# Approximate values from a learned model for known or invented materials

ML-DFT-r2SCAN run on Sc₃IrGa₂ (P4/mmm) finished: unscreened Drude ħω_p = 3.81 eV
ML-DFT-r2SCAN run on BaSr2LaRh (P4/mmm) finished: unscreened Drude ħω_p = 2.58 eV
ML-DFT-r2SCAN run on Mn2Pd8S (P4/mmm) finished: unscreened Drude ħω_p = 3.82 eV
ML-DFT-r2SCAN run on SrSi (Cmcm) finished: unscreened Drude ħω_p = 2.29 eV
ML-DFT-r2SCAN run on Mn₅RuRh₆ (Immm) finished: unscreened Drude ħω_p = 3.77 eV
ML-DFT-r2SCAN run on CoCd₂BeN (P4/mmm) finished: unscreened Drude ħω_p = 3.82 eV
ML-DFT-r2SCAN run on CsInSi₈Ru₁₀ (P4/mmm) finished: unscreened Drude ħω_p = 4.25 eV
ML-DFT-r2SCAN run on LaZrPt₂As₂ (P3̄m1) finished: unscreened Drude ħω_p = 3.15 eV
ML-DFT-r2SCAN run on Y₃Ru₂Sn₇ (Cmmm) finished: unscreened Drude ħω_p = 3.35 eV
ML-DFT-r2SCAN run on BaPt3 (R-3m) finished: unscreened Drude ħω_p = 3.87 eV
ML-DFT-r2SCAN run on Ti₁₀In₃Sb₃ (P6̄2m) finished: unscreened Drude ħω_p = 2.02 eV
ML-DFT-r2SCAN run on PdInBi₃ (C2/m) finished: unscreened Drude ħω_p = 4.19 eV
ML-DFT-r2SCAN run on SrEuCo₂As₄ (R3̄m) finished: unscreened Drude ħω_p = 2.69 eV
ML-DFT-r2SCAN run on Ca₄AsP₂ (Cmcm) finished: unscreened Drude ħω_p = 1.76 eV
ML-DFT-r2SCAN run on Er₁₂Zr₆N₄O₉ (I4/mmm) finished: unscreened Drude ħω_p = 2.90 eV
ML-DFT-r2SCAN run on La₂ZrRh₃Sb₄ (P4̄m2) finished: unscreened Drude ħω_p = 2.77 eV
ML-DFT-r2SCAN run on Ca₂Al₂Ag (Immm) finished: unscreened Drude ħω_p = 4.15 eV
ML-DFT-r2SCAN run on In₅ScMg₄ (P4/mmm) finished: unscreened Drude ħω_p = 6.09 eV
ML-DFT-r2SCAN run on BeY₂C₂ (C2/c) finished: unscreened Drude ħω_p = 1.67 eV
ML-DFT-r2SCAN run on Zr₆Tc₇OsN₁₁ (Pm) finished: unscreened Drude ħω_p = 3.39 eV
ML-DFT-r2SCAN run on PdPt₂Zn₄ (Cm) finished: unscreened Drude ħω_p = 6.01 eV
ML-DFT-r2SCAN run on ZnYTe₂ (P1) finished: unscreened Drude ħω_p = 1.94 eV
ML-DFT-r2SCAN run on La₆Al₁₆InIr₃Rh₄ (Pmma) finished: unscreened Drude ħω_p = 2.67 eV
ML-DFT-r2SCAN run on Ba₂Ni₂Pt₁₅ (R3̄m) finished: unscreened Drude ħω_p = 3.20 eV
ML-DFT-r2SCAN run on SrMg₃Ag₂ (C2/m) finished: unscreened Drude ħω_p = 4.82 eV
ML-DFT-r2SCAN run on WCo₇ (P6̄m2) finished: unscreened Drude ħω_p = 3.83 eV
ML-DFT-r2SCAN run on Sc₃Ta₂Cu₆Ge₈ (Cmc2₁) finished: unscreened Drude ħω_p = 2.58 eV
ML-DFT-r2SCAN run on YScGa₂CuAu (Amm2) finished: unscreened Drude ħω_p = 3.17 eV
ML-DFT-r2SCAN run on AlNbPd6 (Pmm2) finished: unscreened Drude ħω_p = 3.29 eV
ML-DFT-r2SCAN run on MgCu₃Si₂ (P6₃22) finished: unscreened Drude ħω_p = 5.06 eV
ML-DFT-r2SCAN run on ScZr₂TaO (P4/mmm) finished: unscreened Drude ħω_p = 4.50 eV
ML-DFT-r2SCAN run on CaAl₄Ga₂ (Cmmm) finished: unscreened Drude ħω_p = 6.33 eV